## Ac2BeO4 (P21/c)
ML-r2SCAN0 results
formation enthalpy: -3.46 eV atom⁻¹

## melt-quenched amorphous (GeO2)0.469(K2O)0.185(TeO2)0.296(Nb2O5)0.049
ML-r2SCAN results
remark: a learned potential made the glass
ε(0): 10.4

## FrNa2PS4 (I-42m), P on Fr's site
ML-r2SCAN+rVV10 with HSE06 band edges results
remark: further charges may be stable
(0/+) defect level above the top of the valence band: 1.16 eV

## Si3Sn2O10 (Cmm2), (100) surface
ML-r2SCAN results
surface energy γ: 1.11 J/m²